Values estimated by a neural network for possibly hypothetical materials

According to ML-r²SCAN, a dilute solid solution of indium in Bi (Im-3m) has a dissolution energy from the elemental solute of 0.08 eV.

According to ML-r2SCAN+rVV10, amorphous WSiSrOx (W:Si:Sr = 43:40:17) (remark: a learned potential made the glass) has a density (d) of 4.41 g cm⁻³.

At the ML-HSE06+SOC level, AlSb/In0.4375Al0.4375Ga0.125As on InP(001) (remark: this method failed a lab check) shows a VBM of AlSb relative to In0.4375Al0.4375Ga0.125As of 0.69 eV.

According to ML-r²SCAN, the Ag(Bi) alloy at 850 K has a free energy of solute segregation to grain boundaries of -0.30 eV.

At the ML-HSE06+SOC level, the GaAsSb (Sb content 81.25%)/InAsP (P content 56.25%) heterojunction, strained to InP (110) (remark: this method failed a lab check) shows a CBM of InAs0.4375P0.5625 relative to GaAs0.1875Sb0.8125 of -0.53 eV.

At the ML-r2SCAN, quasi-harmonic to first order level, W6MoIn3N12 (R3) shows a mean linear thermal expansion coefficient at 300 K from r2SCAN of 5.5 ppm/K.

According to ML-r2SCAN+rVV10, amorphous Ge–As–Te–Se (19 at.% Ge, 19 at.% As, 6 at.% Te and 56 at.% Se) (remark: a learned potential made the glass) has an energy of formation from the elements of -0.11 eV atom⁻¹.

According to ML-r²SCAN, RbSi3BP4 (R3m) has a K_0 of 47.4 GPa.